| Crystal | Symmetry | Case | Method | Remark | Result |
|---|---|---|---|---|---|
| Cs$_2$LiCl$_3$ | Cmcm | H in an interstitial position | an ML model of the study of a defect (r2SCAN, against HSE06's band edges) | further charges may be stable | defect's formation energy in mid-gap, under the growth that favours it 2.04 eV |
| a-Sc$_{0.6}$Tb$_{0.4}$O$_{1.5}$/4H-SiC insulator-semiconductor interface | - | - | ML-r2SCAN with hybrid band edges | a learned potential made the glass; this method failed a lab check; 4f levels left out | electron barrier 0.31 eV |
| Ba$_2$OI$_2$ | Ibam | - | ML-HSE06 | - | estimated band gap 4.10 eV |
| Na$_4$Sr$_2$TiIrO$_{18}$ | C2 | - | ML-HSE06 | - | estimated band gap 1.85 eV |